Estimates for ideal, clean interfaces

1. ZrIr3(100) with a PdSi(101) overlayer: ML-predicted r2SCAN+rVV10 work of separation 4.4 J/m²
2. CrB4(100) with a Rh2P(110) overlayer: ML-predicted r2SCAN+rVV10 work of separation 3.65 J/m²
3. PbTe(100) with a PrOCl(001) overlayer: ML-predicted r2SCAN+rVV10 work of separation 0.23 J/m²
4. SrBi2Ta2O9(100) with a PtSb(10-10) overlayer: ML-predicted r2SCAN+rVV10 (remark: this method failed a lab check: work of separation) work of separation 0.44 J/m²